These calculated values have been blurred a little, so none is exact

At the approximate HSE06 level, the tellurium–tellurium complex (Te_Si–Te_Si) in diamond cubic silicon [No. 227] shows a complex binding energy (Te_Si^{0} + Te_Si^{+} -> (Te_Si-Te_Si)^{+}, energy released on pairing) of 1.18 eV. According to approximate HSE06, the nitrogen–fluorine complex (N_C–F_C) in 4H-silicon carbide (remark: F_C–N_C(+4) may not be converged) has an E_CBM - E(4+/2+) of 2.66 eV.